According to an ML model of a learned potential, a-Si0.43Mg0.38Ta0.19O1.184N0.354 has a mass density of 4.1 g/cm3.

At the ML-r2SCAN level, the (10-10) surface of LaGaO3 (space group P63mc) (from the bulk band edges) shows an ionization energy of 5.4 eV.

At the ML-r2SCAN level, amorphous Fe78Co18B4 (remark: a learned potential made the glass; the modulus is about 15% above a fully relaxed glass's) shows a Young's modulus E of 153 GPa.

At the ML-HSE06 level, Sc4NBrF4 (space group C2/m, monoclinic) shows an estimated bandgap energy of 0.0 eV.

According to ML-r2SCAN+U, Mn3Cu2O5 (space group P-3m1, trigonal) has a bulk modulus K of 144 GPa.

At the ML-r2SCAN+rVV10 level, a neutral tin vacancy in Tl3Si2Sn4AsSe11 (space group P-1, triclinic) (Sn-rich chemical potentials) shows an E_f of 1.9 eV.

According to ML-r2SCAN, HgLi4As2 (space group Cc, monoclinic) has a bulk modulus K of 39 GPa.

At the ML-r2SCAN+rVV10 with HSE06 band edges level, ML PtSe2 in contact with AuAl2(111) (remark: this method failed a lab check) shows an n-type Schottky barrier height of 0.9 eV.